## AlIn2Sn2BiS6 in C2/c, monoclinic, (131) surface plane
ML-r²SCAN results
surface energy: 0.20 J/m2

## AuTeO4 in Cmmm, orthorhombic, (230) surface plane
ML-r²SCAN+rVV10 results
surface energy: 0.38 J/m2

## Y2RuSn2 in C2/m, monoclinic, (11-1) surface plane
ML-r²SCAN results
surface energy: 0.99 J/m2

## MoInAl in I41md, tetragonal, (114) surface plane
ML-r²SCAN results
surface energy: 1.51 J/m2

## OS in P213, cubic, (210) surface plane
ML-r²SCAN results
surface energy: 0.07 J/m2

## K6Ni3Sb2P4 in Cmcm, orthorhombic, (010) surface plane
ML-r²SCAN+rVV10 results
surface energy: 0.27 J/m2

## CaPd2Ag4 in I4/mmm, (103) surface
ML-r²SCAN results
surface energy: 1.05 J/m2

## ZnIn2SiSb4 in I-42m, tetragonal, (102) surface plane
ML-r²SCAN results
surface energy: 0.53 J/m2

## Ge8As2Se11S2 in P3m1, trigonal, (0001) surface plane
ML-r²SCAN+rVV10 results
surface energy: 0.16 J/m2

## LaCuGeF in P4/nmm, tetragonal, (001) surface plane
ML-r²SCAN results
surface energy: 0.94 J/m2

## Ti2AuBe2 in P4/mbm, tetragonal, (210) surface plane
ML-r²SCAN results
surface energy: 2.51 J/m2

## BaBeI4 in P21/c, monoclinic, (001) surface plane
ML-r²SCAN+rVV10 results
surface energy: 0.19 J/m2